Rough figures, taken from calculations and perturbed at random

c-Si, C on Si's site next to N on Si's site | approximate HSE06 | Fermi-level-dependent binding energy at the valence band's top 0.18 eV
wurtzite AlN, nearest-neighbour configuration of interstitial N and the Si-on-Al substitution | approximate HSE06 | neutral-state association energy 5.18 eV
monoclinic ZrO2, N on the O site next to a Sc atom occupying a Zr site | approximate HSE06 (remark: N_O–Sc_Zr(0) is lower with its parts further apart) | binding energy (positive if they attract) (between neutral defects) 1.98 eV
alpha-Al2O3 (space group R-3c), Mg substituting for Al paired with a vacant O site | approximate HSE06 | stabilization energy of the pair in Mg_Al(-1) + v_O(+1) → Mg_Al–v_O(0) 0.73 eV
baddeleyite-type HfO2, C substituting for O next to Mg on the Hf sublattice | approximate HSE06 | binding energy of the neutral pair 4.77 eV